Machine-learning estimates, not calculations

Q: What does surrogate r2SCAN+rVV10 give for I4/mmm NbPd3(112) grown on Fm-3m Pt(111)?
A: The work of interfacial separation is 4.9 J/m².

Q: What does surrogate r2SCAN+rVV10 give for P63/mcm Ti5Si3(10-10) grown on Pm-3m HoTl(110)?
A: The work of interfacial separation is 2.97 J/m².

Q: What does surrogate r2SCAN+rVV10 give for Pm-3m RuAl(100) grown on P63/mmc Sc2O2S(0001) (remark: this method failed a lab check: work of separation)?
A: The work of interfacial separation is 2 J/m².

Task: estimate the surrogate r2SCAN+rVV10 result for I41/amd Sn(100) on P-4m2 InGaP2(001) [zincblende (100)] (remark: this method failed a lab check: work of separation).
Answer: work of interfacial separation 0.82 J/m²

Q: What does surrogate r2SCAN+rVV10 give for P-6m2 TaN(10-10) grown on P63/mmc NiAs(10-10)?
A: The work of interfacial separation is 0.65 J/m².

Task: estimate the surrogate r2SCAN+rVV10 result for Fddd TiSi2(001) grown on P-3m1 Tm2O2S(0001) (remark: this method failed a lab check: work of separation).
Answer: work of interfacial separation 1.45 J/m²

Q: What does surrogate r2SCAN+rVV10 give for Fm-3m PtIn2(110) grown on Pm-3m TiIr3(100)?
A: The work of interfacial separation is 3.38 J/m².

Q: What does surrogate r2SCAN+rVV10 give for Pmc21 AlInN2(010) [wurtzite (10-10)] grown on Pnma CaZrO3(100)?
A: The work of interfacial separation is 1.9 J/m².